Approximate values from a learned model for materials that may not exist.

We ran ML-r2SCAN meta-GGA on a dilute Ti dopant in copper and found that its solution enthalpy referenced to the pure solute element is 0.26 eV.
When Sr₂LaNbN₄ (space group #31) is calculated with ML-r2SCAN meta-GGA (remark: without LO-TO splitting), the highest Γ-point phonon frequency is 768 1/cm.